Surrogate-model predictions for known or invented materials.

We ran ML-r²SCAN on CsLu2CuSe2O2 (space group Cmcm) and found that its conduction-band effective mass is 0.6 m₀.

When PbS(110)/TlAlF₄(001) is calculated with ML-r²SCAN+rVV10 (remark: this method failed a lab check), the work of separation W_sep is 0.3 J m⁻².

We ran ML-r²SCAN+rVV10 on I₃F (space group Cmc2₁, No. 36) and found that its m_h* is 1.1 m₀.

When the F_O defect in Ca₂(Se₂O₅)(SeO₃) (space group P1̄, No. 2) is calculated with ML-DD-RSH-CAM (remark: further charges may be stable), the trap level E_t − E_v (-1/0) is 4.0 eV.